triclinic C₁₀H₁₅N₅O₂ (space group P-1) by ML-r²SCAN => ε(0) 4.03
cubic Mg₃Ga₂Ge₃O₁₂ (space group Ia-3d) by ML-r²SCAN => ε(0) 16.9